Neural-network predictions for possibly hypothetical materials (not first-principles results)

the LaCu<sub>2</sub>(10-11)/Ni(100) interface was studied in ML-r²SCAN+rVV10 (remark: this method failed a lab check), where its work of separation equals 3.37 J/m². Within ML-r²SCAN+rVV10, the Au(100)/CuInS<sub>2</sub>(110) interface (remark: this method failed a lab check) is found to have a work of separation of 1.14 J/m². the NdOCl(001)/Ti<sub>2</sub>AlN(0001) interface, lattice match 2 was studied in ML-r²SCAN+rVV10 (remark: this method failed a lab check), where its work of separation equals 1.45 J/m². Within ML-r²SCAN+rVV10, the CdZnTe<sub>2</sub>(100) [zincblende (110)]/RuAl<sub>2</sub>(101) interface (remark: this method failed a lab check) is found to have a work of separation of 1.37 J/m².